formula & symmetry & functional & remark & highest phonon wavenumber at q = 0 (without LO–TO splitting) [cm-1] \\
\hline
NH4Be2(AlO3)F2 & R3 & ML-r²SCAN+rVV10 & without LO-TO splitting & 3459 \\